Compound  Symmetry  System  Method  Result
BaAgGaGe2  I-4m2  -  ML-r²SCAN  volumetric mass density 6.7 g/cm3
KLa5Ge2As2Cl20  P-1  -  ML-r2SCAN + spin-orbit coupling  spin splitting of the valence band 0.0 meV
Al5Co4  I4/mmm  -  ML-r²SCAN  quasi-static Q_LSPR (−ε1/ε2) at 633 nm 0.0
In2TeO6  P321  at 300 kelvin  ML-r²SCAN  c-axis lattice thermal conductivity 9 W/m·K
ZnMoO2  Fd-3m  at 300 kelvin  ML-r2SCAN+U  frequency at 50% cumulative lattice thermal conductivity 60 1/cm
Sr2BeMnO4  P21/c  -  ML-r2SCAN+U  maximum magnetic moment on an individual atom 4 μ_B
AsO2Cl  Cc  -  ML-r²SCAN  widest gap in the phonon density of states 199 1/cm
Y2Zn4Si3In  P-4m2  -  ML-r²SCAN  interband contribution to ε2 at 1.25 eV 31
SrNiNpS3  P1  -  ML-r²SCAN  atomic volume 22 Å^3/atom
Al2S2BrAt  Cm  -  ML-r2SCAN+rVV10  predicted Eg^dir 2.3 eV
Tm2RhAg6  P-4m2  -  ML-r²SCAN  interband contribution to ε2 at 1 eV 33
LaCuIn6  Cmmm  -  ML-r²SCAN  interband contribution to ε2 at 0.75 eV 84